{"compound": "Sc4Nb14Zn2RuW", "space_group": "R32", "method": "ML-r2SCAN", "interband part of Im ε(ω) at a photon energy of 1 eV": 58}
{"compound": "Sc4YSnO", "space_group": "Cmcm", "method": "ML-r2SCAN", "interband part of Im ε(ω) at a photon energy of 1 eV": 26.7}
{"compound": "Sr5CaPd6", "space_group": "Immm", "method": "ML-r2SCAN", "interband part of Im ε(ω) at a photon energy of 1 eV": 36.8}
{"compound": "Ti9Mn8FeRu3Au3", "space_group": "P-6m2", "method": "ML-r2SCAN", "interband part of Im ε(ω) at a photon energy of 1 eV": 43.0}